Learned estimates of DFT results for materials that may not exist.

Rb3Sn2GeP3 (No. 157)
functional: ML-r²SCAN+rVV10
shear modulus μ: 18.1 GPa

VMoGaSi2 (vanadium molybdenum gallium silicide) (No. 59)
functional: ML-r²SCAN
shear modulus μ: 139 GPa

intermetallic Nb4GaAl (No. 124)
functional: ML-r²SCAN
shear modulus μ: 103 GPa

K2Ge2BiSb (Pmmn)
functional: ML-r²SCAN+rVV10
shear modulus μ: 9.2 GPa

LiMgSc3TiSi2O12 (No. 4)
functional: ML-r²SCAN
shear modulus μ: 67 GPa

La3AlS6 (lanthanum aluminum sulfide) (No. 148)
functional: ML-r²SCAN+rVV10
shear modulus μ: 18.4 GPa

MgB2C2 (P2221)
functional: ML-r²SCAN
shear modulus μ: 105 GPa

Li4Al2Ti5Ta4O25 (No. 36)
functional: ML-r²SCAN
shear modulus μ: 71 GPa

Mg7PtMo16O32 (I-42m)
functional: ML-r²SCAN+U
shear modulus μ: 40.5 GPa

intermetallic Mn2Fe3AlSr4 (No. 47)
functional: ML-r²SCAN
shear modulus μ: 19.1 GPa

La6ScZn2 (C2/m)
functional: ML-r²SCAN
shear modulus μ: 17.2 GPa

CoAlO3 (cobalt aluminum oxide) (No. 161)
functional: ML-r²SCAN+rVV10
shear modulus μ: 169 GPa